## Y4Ni3Ge (Pmm2)
ML-r²SCAN results
bare plasma frequency ω_pl: 2.88 eV